## Lu$_2$SiO$_5$ (LSO) (Pnnm), lutetium–silicon anti-site defect pair, charge: 0
ML-r2SCAN results
antisite pair formation energy (nearby sites): 4.45 eV

## SnCuLa$_3$S$_7$ (P6$_3$), copper–tin anti-site defect pair, charge: 0
ML-r2SCAN results
antisite pair formation energy (nearby sites): 2.71 eV

## YLuO3 (P63cm), Lu and Y on each other's sites, charge: 0
ML-r2SCAN results
antisite pair formation energy (nearby sites): 0.39 eV

## SrSi$_5$O$_{11}$ (Pnma), strontium–silicon anti-site defect pair, charge: 0
ML-r2SCAN results
antisite pair formation energy (nearby sites): 5.85 eV

## Zn$_4$Ni$_2$Ca (I4/mmm), nickel–zinc anti-site defect pair, charge: 0
ML-r2SCAN results
antisite pair formation energy (nearby sites): 0.32 eV

## V$_3$Y$_4$SiO$_{16}$ (P-4m2), vanadium–silicon anti-site defect pair, charge: 0
ML-r²SCAN+U results
antisite pair formation energy (nearby sites): 0.40 eV

## MgSnSb2 (I-42d), Sn and Mg on each other's sites, charge: 0
ML-r²SCAN+rVV10 results
antisite pair formation energy (nearby sites): 0.60 eV

## Ir$_3$Nb (Pm-3m), iridium–niobium anti-site defect pair, charge: 0
ML-r2SCAN results
antisite pair formation energy (nearby sites): 3.78 eV

## BiAuSb (C2), gold–antimony anti-site defect pair, charge: 0
ML-r2SCAN results
antisite pair formation energy (nearby sites): 0.99 eV

## C$_4$H$_9$N$_7$ (P2$_1$/m), carbon–hydrogen anti-site defect pair, charge: 0
ML-r2SCAN results
antisite pair formation energy (nearby sites): 0.78 eV

## PrBiSe (P4/nmm), Bi and Se on each other's sites, charge: 0
ML-r²SCAN+rVV10 results
antisite pair formation energy (nearby sites): 2.23 eV

## Y2(CN2)3 (R-3c), C and N on each other's sites, charge: 0
ML-r2SCAN results
antisite pair formation energy (nearby sites): 2.89 eV

## CaNi4O8 (R-3m), Ca and Ni on each other's sites, charge: 0
ML-r²SCAN+U results
antisite pair formation energy (nearby sites): 2.66 eV

## Dy2PtSi3 (No. 69), dysprosium–platinum anti-site defect pair, charge: 0
ML-r2SCAN results
antisite pair formation energy (nearby sites): 5.16 eV

## Ag2Al2TeS3 (C2), Ag and Al on each other's sites, charge: 0
ML-r2SCAN results
antisite pair formation energy (nearby sites): 1.84 eV

## Mo$_3$Se$_4$ (R-3), molybdenum–selenium anti-site defect pair, charge: 0
ML-r2SCAN results
antisite pair formation energy (nearby sites): 5.61 eV

## neodymium aluminum garnet (Al$_5$Nd$_3$O$_{12}$), aluminum–neodymium anti-site defect pair, charge: 0
ML-r2SCAN results
antisite pair formation energy (nearby sites): 4.06 eV

## NAsTe$_3$ (R3m), nitrogen–arsenic anti-site defect pair, charge: 0
ML-r²SCAN+rVV10 results
antisite pair formation energy (nearby sites): 2.58 eV

## ZnRh$_9$Ti$_2$ (P4/mmm), rhodium–zinc anti-site defect pair, charge: 0
ML-r2SCAN results
antisite pair formation energy (nearby sites): -0.09 eV

## Ti2Rb5KN3O4PS (P-1), single N ↔ O site swap, charge: 0
ML-r²SCAN+rVV10 results
antisite pair formation energy (nearby sites): 0.39 eV

## Sr2BiGaS5 (Cmc21), Bi and Ga on each other's sites, charge: 0
ML-r²SCAN+rVV10 results
antisite pair formation energy (nearby sites): 1.25 eV

## MnAsS4 (C2/m), As and S on each other's sites, charge: 0
ML-r2SCAN results
antisite pair formation energy (nearby sites): 1.70 eV

## Fe5Ga3 (I4/mcm), Fe and Ga on each other's sites, charge: 0
ML-r2SCAN results
antisite pair formation energy (nearby sites): 0.45 eV

## Ca2Ga3 (P-3m1), Ga and Ca on each other's sites, charge: 0
ML-r2SCAN results
antisite pair formation energy (nearby sites): 2.34 eV